# A fitted model's guesses for real and hypothetical materials

When Zn4(SH)S3Br (Pmn21) is calculated with ML-HSE06+D3, the estimated E_g (direct) is 3.66 eV.
When K2Ca2US6 (potassium calcium uranium sulfide) (P-1) is calculated with ML-r²SCAN+rVV10, the estimated E_g (direct) is 1.28 eV.
We ran ML-HSE06 hybrid DFT on Ca2TaVO6 (calcium tantalum vanadium oxide) (P21/c) and found that its estimated E_g (direct) is 2.64 eV.
When Ca2(MoO4)(TeO3)(OH)2 (P21/m) is calculated with ML-r²SCAN+D4, the estimated E_g (direct) is 3.87 eV.
We ran ML-HSE06 hybrid DFT on Cs4Sn2S7 (cesium tin sulfide) (C2) and found that its estimated E_g (direct) is 3.28 eV.
When NbV2O7 (niobium vanadium oxide) (P6322) is calculated with ML-HSE06 hybrid DFT, the estimated E_g (direct) is 1.30 eV.
We ran ML-HSE06 hybrid DFT on Fr2Cs4Cr3Cl14 (Pnn2) and found that its estimated E_g (direct) is 1.99 eV.
When RbPuSnS3 (rubidium plutonium tin sulfide) (C2/c) is calculated with ML-r²SCAN+rVV10, the estimated E_g (direct) is 0.72 eV.
We ran ML-r²SCAN+rVV10 on Al5Si2As5Se4 (C222) and found that its estimated E_g (direct) is 1.52 eV.
We ran ML-HSE06 hybrid DFT on K2LiTlMo4W2Se8 (P-1) and found that its estimated E_g (direct) is 1.48 eV.
We ran ML-r2SCAN meta-GGA on Ba4Co3O10 (barium cobalt oxide) (Cmce) and found that its estimated E_g (direct) is 0.63 eV.
When Sr3V2S8 (R-3m) is calculated with ML-r²SCAN+rVV10, the estimated E_g (direct) is 1.47 eV.
When SrMg(CO3)2 (P-1) is calculated with ML-HSE06 hybrid DFT, the estimated E_g (direct) is 7.06 eV.
When KNa2YBr6 (R3) is calculated with ML-HSE06 hybrid DFT, the estimated E_g (direct) is 5.84 eV.
We ran ML-HSE06 hybrid DFT on Ti5TeO13 (C2) and found that its estimated E_g (direct) is 3.69 eV.
When RbSrMnTe6 (rubidium strontium manganese telluride) (C2) is calculated with ML-r²SCAN+U+rVV10, the estimated E_g (direct) is 0.46 eV.
When Ag2(NH3)4SO4 (P-421c) is calculated with ML-HSE06 hybrid DFT, the estimated E_g (direct) is 4.39 eV.
We ran ML-HSE06 hybrid DFT on Ra(AsF6)2 (P1) and found that its estimated E_g (direct) is 8.06 eV.
We ran ML-r2SCAN meta-GGA on K2PtPuO6 (potassium platinum plutonium oxide) (P1) and found that its estimated E_g (direct) is 0.59 eV.
We ran ML-r²SCAN+rVV10 on NaLiHfSe3 (sodium lithium hafnium selenide) (Cmcm) and found that its estimated E_g (direct) is 1.43 eV.
We ran ML-r²SCAN+U on BaCoMoF9 (barium cobalt molybdenum fluoride) (I-4) and found that its estimated E_g (direct) is 1.57 eV.
We ran ML-HSE06 hybrid DFT on TiTeS3 (P63) and found that its estimated E_g (direct) is 1.01 eV.
When SrCoO2At (Cmcm) is calculated with ML-r2SCAN meta-GGA, the estimated E_g (direct) is 0.94 eV.
We ran ML-r²SCAN+U on BaNaP2N7 (P-3m1) and found that its estimated E_g (direct) is 3.48 eV.